{"formula": "GaTiTaO6", "sg": "P42nm", "case": "(1 1 0)-oriented surface, from the bulk band edges", "xc": "ML-HSE06", "valence band maximum below the vacuum level [eV]": 8.5}
{"formula": "TbIrSe3", "sg": "Pnma", "case": "(0 0 1)-oriented surface, from the bulk band edges", "xc": "ML-r2SCAN", "remark": "4f levels left out", "valence band maximum below the vacuum level [eV]": 5.2}